A fitted model's guesses for real and hypothetical materials.

At the ML-r²SCAN level, BiMn$_{2}$As in P-6m2, no. 187 shows an E$_{form}$ of -0.21 eV/atom. At the ML-r2SCAN+rVV10 level, Ir$_{2}$SnSe$_{5}$ in P2/m, no. 10 shows an effective mass of holes of 0.90 m₀. According to ML-r²SCAN, a dilute Tm impurity in Ga in Fm-3m, no. 225 has a solution energy relative to the elemental solute of -1.42 eV. At the ML-r2SCAN+rVV10 with HSE06 band edges level, the orthorhombic RuGa$_{2}$(001)/trigonal CaZn$_{2}$As$_{2}$(10-11) heterojunction shows a valence band lineup (film measured from the substrate) of 0.53 eV. According to an ML model of a learned potential, As$_{26}$Sb$_{18}$Se$_{31}$Si$_{18}$Te$_{7}$ glass has a mass per unit volume of 4.35 g/cc. According to ML-r²SCAN, MgAu2F8 in P1 has a bulk modulus K of 26.3 GPa. At the ML-r²SCAN level, Ga2RuO6 in P42/mnm shows a predicted band-gap energy of 0.00 eV. According to an ML model of a learned potential, amorphous Si95Y5 oxide has a mass per unit volume of 2.30 g/cc.